However they are worded, all statements below give machine-learned estimates of the named method's results, not calculations or measurements. Some random noise has been added.

Note on zinc-blende InP containing Bi on the P sublattice and interstitial O as nearest neighbours: neutral-pair binding energy (positive when the pair is more stable than its separate neutral parts) with estimated HSE06 is about 0.3 eV.
For the first-neighbour pair formed by substitutional Si on the Ga site and an extra Al atom between lattice sites in wurtzite GaN, estimated HSE06 gives the neutral-pair binding energy as 0.2 eV.
For reference, the estimated r2SCAN relaxed separation work for MgO(001) (rock salt structure) covered first with 9.9e14 atoms/cm² of O and then with Ta(110) (remark: not checked against measurements) is 0.1 J/m².
Based on estimated HSE06, the incremental binding energy (separate cluster and interstitial minus the combined complex, all neutral) for one Hf atom in an interstitial position bound to a dopant-vacancy complex of composition S4V in germanium is estimated at about 2.44 eV.
In the case of the 1NN complex of one Al atom in place of a host Si atom with a single Zr atom replacing Si in 3C-SiC, the defect binding energy (pair and separate parts all uncharged, positive means bound) from estimated HSE06 is about 0.8 eV.
The estimated r2SCAN+rVV10 result for the relaxed work of separation of Al-ended γ-LiAlO2-type LiAlO2(101) covered first with H at a dose of 1.2e15 cm^-2 and then with Co(0001) (remark: this method failed a lab check: a work of adhesion's change between two substrates) is about 0.7 J/m2.
